Learned estimates of DFT results for materials that may not exist (not simulated directly).

amorphous (SiO2)0.604(TiO2)0.354(Y2O3)0.042; an ML model of a learned potential; density: 2.91 g/cm³
amorphous Ge19Si14S33Te34; an ML model of a learned potential; density: 3.66 g/cm³
amorphous As50Sb25Se25 (at.%); an ML model of a learned potential; density: 5.07 g/cm³
amorphous Ge11Si25Te64 (at.%); an ML model of a learned potential; density: 4.48 g/cm³
amorphous Ge35Si8Te32Se25 (at.%); an ML model of a learned potential; density: 4.71 g/cm³
amorphous Ta0.44La0.33Si0.23O1.028N0.685; an ML model of a learned potential; density: 6.09 g/cm³
amorphous Sb13Te30Se50S7 (at.%); an ML model of a learned potential; density: 4.97 g/cm³
amorphous Si0.55La0.45O1.142N0.422; an ML model of a learned potential; density: 4.63 g/cm³
amorphous Si51Y49 oxynitride with 37% N; an ML model of a learned potential; density: 4.12 g/cm³
amorphous (SiO2)0.637(La2O3)0.274(MgO)0.089; an ML model of a learned potential; density: 4.34 g/cm³
amorphous Ta61Si25Sc14 oxynitride with 29% N; an ML model of a learned potential; density: 6.05 g/cm³
amorphous As61S39 (at.%); an ML model of a learned potential; density: 3.50 g/cm³
amorphous Mg50Si50 oxynitride with 14% N; an ML model of a learned potential; density: 2.72 g/cm³
amorphous Ge19Se69S12 (at.%); an ML model of a learned potential; density: 3.72 g/cm³
amorphous Ta27As6Te57Se10 (at.%); an ML model of a learned potential; density: 5.54 g/cm³
amorphous Si70Sr30 oxynitride with 12% N; an ML model of a learned potential; density: 3.10 g/cm³
amorphous Al64Si20Ti16 oxide; an ML model of a learned potential; density: 2.93 g/cm³
amorphous Ge35As8Se57 (at.%); an ML model of a learned potential; density: 4.34 g/cm³
non-crystalline Si₀.₅₆Sc₀.₃₁Al₀.₀₇La₀.₀₆O₁.₇₈; an ML model of a learned potential; density: 2.97 g/cm³
amorphous Si0.4Al0.38Y0.22O1.344N0.237; an ML model of a learned potential; density: 3.33 g/cm³
amorphous Sb49Al28Ho23 oxynitride with 20% N; an ML model of a learned potential; density: 5.12 g/cm³
amorphous LaO1.036N0.309; an ML model of a learned potential; density: 5.60 g/cm³
amorphous (SiO2)0.883(Y2O3)0.117; an ML model of a learned potential; density: 2.77 g/cm³
amorphous Si0.8Ta0.2O1.829N0.181; an ML model of a learned potential; density: 3.29 g/cm³